Rough figures, taken from calculations and perturbed at random.

With exchange and correlation described by approximate hybrid DFT (HSE06), the donor level (+1/0) below E$_c$ for an aluminum–aluminum defect pair (AlIn–AlIn) in bixbyite indium(III) oxide is 1.49 eV.
Using approximate DFT (r2SCAN), we find that the energy of the highest saddle point for an impurity jump for Ni migration by the vacancy mechanism in Cu (Fm-3m, fcc, on Cu's site, paired with a vacancy of Cu) is about 0.93 eV.
For the interface of GaP grown on (001) silicon, the conduction band discontinuity ΔE$_c$ (positive if higher in GaP) expected from approximate DFT (r2SCAN) is about 0.40 eV.
Result for a zirconium–fluorine defect pair (ZrAl–FO) in corundum (aluminum oxide), approximate PBE0 level, double acceptor level (-1/-2) above E$_v$: about 7.36 eV.
System: Zn migration by the vacancy mechanism in Pt (Fm-3m, fcc, on Pt's site, paired with a vacancy of Pt); functional: approximate DFT (r2SCAN); E$_b$(sol–vac) (attraction positive): 0.05 eV.
The approximate hybrid DFT (HSE06) ΔE$_{seg}$ (bulk Si → interface) for the GaP/Si(001) heterojunction with Al replacing an interfacial Si atom (1.69×10¹⁴ cm⁻²) is about -1.11 eV.
At the approximate PBE0 level, the association energy (S$_{\mathrm{O}}^{0}$ + Zn$_{\mathrm{Ga}}^{-1}$ ⇌ (S$_{\mathrm{O}}$–Zn$_{\mathrm{Ga}}$)$^{-1}$, positive = bound) for S on O's site next to Zn on Ga's site in beta-Ga2O3 (C2/m) is 0.63 eV.
Property: grain boundary segregation energy per defect; system: a Σ11(113) Rh grain boundary with Si segregated to interstitial site 1; approximate r2SCAN (VASP, on a learned potential's structure, coarse mesh) value: about -0.29 eV.
Entry for a vacancy–zirconium defect pair (VSc–ZrSc) in cubic scandia (remark: at or just beyond a band edge in HSE06): approximate PBE0 transition level (-2/-4) above E$_v$ = about 6.42 eV.
The approximate r2SCAN+rVV10 with HSE06 band edges number for the Schottky barrier Φ$_p$ of monolayer ZrS$_3$ supported on As(0001) (remark: this method failed a lab check: a barrier's change between two contacts, against spectra) is 1.97 eV.
With exchange and correlation described by approximate DFT (r2SCAN), the upper bound on the 3D migration barrier for antimony hopping between interstitial positions in trigonal germania (P3$_1$21, α-quartz, q=+3) is 1.35 eV.
